Estimates, from a fitted model

For each compound: ML-estimated Debye temperature [K]; ML-estimated bulk modulus B [GPa]; ML-estimated modulus of rigidity [GPa]; ML-estimated volume per atom [Å³]; ML-estimated thermal conductivity λ [W/(m K)]
CaNi2Bi = 206, 75, 28, 18.46, 13
Hf4Ga2O = 284, 157, 80, 16.92, 9
InSBr (indium thiobromide) = 169, 21.0, 12, 27.1, 1.8
LuCu4Bi (F-43m, No. 216) = 233, 102, 42, 16.33, 2.0
Y7Cu8Ge8B4 = 378, 112, 65, 16.17, 17
Ni0.3CoGa0.7 = 385, 180, 70, 11.70, 25
K2Mg3Sn3Se7 = 192, 26.7, 15, 27.8, 0.77
BaMnN2 = 346, 87, 43, 16.15, 4.3
Mo0.9V0.1 = 446, 255, 120, 15.30, 110
CdP = 257, 66, 30, 21.5, 2.3
Ta0.2Ti0.8S2 = 316, 49.4, 30, 19.18, 3.1
GdCuSeO = 266, 90, 38, 16.81, 2.0
HfNiI (F-43m, No. 216) = 186, 48.5, 25, 22.6, 5.9
K2Ti2W2O = 222, 52, 28, 21.9, 4.0
C0.3V3.7Zr2 = 276, 138, 38, 16.54, 6.5
Sr0.05Ca0.95Bi2 = 157, 43.2, 19, 30.9, 14
Na2HgI4 = 89.0, 11.1, 3.9, 39.6, 0.43
LuInAu = 213, 102, 45, 21.5, 18
Na2P2Co = 320, 38.2, 23, 19.20, 3.0
HfRh0.04Co0.96Sb = 341, 145, 80, 18.37, 10
KV5Se13 = 184, 30.6, 13, 23.0, 1.2
Y6MnTe2 = 233, 59, 33, 27.2, 1.6
Mg4Fe4SiSe4O6 = 358, 86, 41, 14.77, 3.0
CoNi3N = 342, 200, 72, 10.26, 14
HoGe3C (Cmmm, No. 65) = 324, 98, 56, 17.43, 13
Dy3Ho2 = 178, 40.8, 24, 31.2, 8
NaSn2O6 (Fd-3m, No. 227) = 432, 120, 55, 12.54, 5.5
Ti0.95Nb0.05B1.97 = 1170, 250, 260, 8.64, 100
Zr5Sn2Ga = 307, 107, 60, 21.5, 6.6
Pd0.92Pt0.08Te2 = 210, 64, 27, 24.0, 19
Cr0.66Pt0.34Te2 = 191, 43.8, 22, 25.1, 3.8
Fe1.012Si1.45Al0.55 = 641, 162, 110, 12.57, 13